Surrogate-model predictions

When Na_{i}–Cl_{Se} in cubic ZnSe is calculated with ML-estimated HSE06, the E_bind for Cl_{Se}[1+] + Na_{i}[1+] -> (Cl_{Se}–Na_{i})[2+] (energy released on pairing) is -0.35 eV. When H_{i}–Zn_{Y} in bixbyite Y2O3 is calculated with estimated HSE06, the E_bind for Zn_{Y}[1−] + H_{i}[1−] -> (Zn_{Y}–H_{i})[2−] (energy released on pairing) is -0.03 eV. When F_{i}–Li_{Cd} in zinc-blende CdTe is calculated with estimated HSE06, the E_bind for neutral pair from neutral constituents (energy released on pairing) is 0.89 eV. We ran estimated HSE06 on N_{i}–Se_{O} in monoclinic HfO2 (P2_1/c) and found that its E_bind for Se_{O}[0] + N_{i}[1+] -> (Se_{O}–N_{i})[1+] (energy released on pairing) is 0.77 eV. We ran ML-predicted HSE06 on Sc_{Zr}–Fe_{Zr} in m-ZrO2 and found that its E_bind for Fe_{Zr}[0] + Sc_{Zr}[1−] -> (Fe_{Zr}–Sc_{Zr})[1−] (energy released on pairing) is 0.12 eV. We ran ML-predicted HSE06 on Cl_{i}–Al_{Zn} in wurtzite ZnO (P6_3mc) and found that its E_bind for EF at the CBM (energy released on pairing) is -0.62 eV. When Zn_{Si}–Ga_{Si} in alpha-quartz SiO2 is calculated with surrogate HSE06, the E_bind for EF at the VBM (energy released on pairing) is 0.97 eV. When Cr_{i}–C_{N} in wurtzite GaN is calculated with surrogate HSE06, the E_bind for C_{N}[1−] + Cr_{i}[1+] -> (C_{N}–Cr_{i})[0] (energy released on pairing) is 1.01 eV. We ran ML-HSE06 on C_{i}–S_{Ge} in diamond-cubic Ge (Fd-3m) and found that its E_bind for EF at the VBM (energy released on pairing) is 1.24 eV. When v_{As}–Re_{In} in CuAu-I ordered In0.5Ga0.5As (P-4m2) (ordered alloy) is calculated with ML-HSE06, the E_bind for neutral pair from neutral constituents (energy released on pairing) is 0.34 eV. We ran surrogate HSE06 on Li_{i}–Cu_{i} in B1 MgO and found that its E_bind for neutral pair from neutral constituents (energy released on pairing) is 1.76 eV. When P on Si's site next to interstitial Cr in diamond cubic Si (Fd-3m) is calculated with ML-predicted HSE06, the E_bind for EF at the VBM (energy released on pairing) is -0.44 eV. When Sn_{W}–Ga_{W} in 2H-WS2 is calculated with ML-predicted HSE06, the E_bind for Ga_{W}[0] + Sn_{W}[0] -> (Ga_{W}–Sn_{W})[0] (energy released on pairing) is 0.19 eV. We ran ML-predicted HSE06 on Li_{i}–F_{P} in cubic InP (F-43m) and found that its E_bind for neutral pair from neutral constituents (energy released on pairing) is 0.52 eV. When F_{i}–F_{O} in β-Ga2O3 (C2/m) is calculated with ML-HSE06, the E_bind for EF at the CBM (energy released on pairing) is 1.17 eV. We ran ML-HSE06 on O_{i}–Ca_{Si} in sinoite (Si2N2O) and found that its E_bind for neutral pair from neutral constituents (energy released on pairing) is 1.6 eV.